A fitted model's guesses for materials that may not exist (not first-principles results)

We ran ML-r2SCAN on VGaZn in P3212 and found that its spin polarization of the current is -10 %.

We ran ML-r2SCAN on CrCu2NiRh4 in P3 and found that its spin polarization of the current is 4 %.

When Co3AgN in Pm-3m is calculated with ML-r2SCAN, the spin polarization of the current is 8 %.

We ran ML-r2SCAN on Y5Co2Mg in I4/mcm and found that its spin polarization of the current is 6 %.

We ran ML-r2SCAN on Ni2Pt5 in C2/c and found that its spin polarization of the current is 29 %.

When Sr2NiPd4Sb3 in P-4m2 is calculated with ML-r2SCAN, the spin polarization of the current is 27 %.

When Pd2MnSi in Cmcm is calculated with ML-r2SCAN, the spin polarization of the current is 38 %.

When Na3TaNp2Te6 in C2/m is calculated with ML-r2SCAN+rVV10, the spin polarization of the current is 96 %.

We ran ML-r2SCAN on LuIr2Si in I41/amd and found that its spin polarization of the current is 10 %.

We ran ML-r2SCAN+U on Sr14Mn5ReRu2O30 in P21/c and found that its spin polarization of the current is 99 %.

We ran ML-r2SCAN on CrAgAuNb in F-43m and found that its spin polarization of the current is -21 %.

When Sc3AlFe16Co3Ag in Imma is calculated with ML-r2SCAN, the spin polarization of the current is 71 %.